{"formula": "melt-quenched amorphous MgO-SiO2-Sc2O3-Al2O3 (molar ratio 45.3:38.4:8.7:7.6)", "xc": "ML-r2SCAN", "remark": "a learned potential made the glass", "formation energy E_f [eV/atom]": -3.07}
{"formula": "melt-quenched amorphous SrO/MgO-doped SiO2 (12 mol% SrO and 7 mol% MgO)", "xc": "ML-r2SCAN", "remark": "a learned potential made the glass", "formation energy E_f [eV/atom]": -2.97}
{"formula": "amorphous Si48Y44Sc8 oxide", "xc": "ML-r2SCAN", "remark": "a learned potential made the glass", "formation energy E_f [eV/atom]": -3.39}
{"formula": "melt-quenched amorphous S81Si11Ge8", "xc": "ML-r2SCAN+D3", "remark": "a learned potential made the glass", "formation energy E_f [eV/atom]": -0.24}